A fitted model's guesses for known or invented materials

ML-r2SCANh run on BeTaNF4 (P4/nmm) finished: electronic permittivity = 2.83
ML-DFT-r2SCAN run on NaAl(SO4)2 (C2/m) finished: electronic permittivity = 2.39
ML-DFT-HSE06 run on LaHBrF (R-3m) finished: electronic permittivity = 3.55
ML-DFT-r2SCAN run on Rb4CoPdSe4 (P4/ncc) finished: electronic permittivity by r2SCAN = 5.52